an amorphous SiO$_{2}$/HfO$_{2}$ stack with an oxide layer whose cations are 75% indium and 25% terbium was studied in ML-DFT-r2SCAN (remark: a learned potential made the glass; this method failed a lab check; the HfO2 is largely crystalline), where its V$_{t}$ shift equals -0.207 V.
amorphous SiO2/HfO2 with an oxide layer of 50% Na and 50% V was studied in ML-DFT-r2SCAN (remark: a learned potential made the glass; this method failed a lab check; the HfO2 is largely crystalline), where its V$_{t}$ shift equals -1.096 V.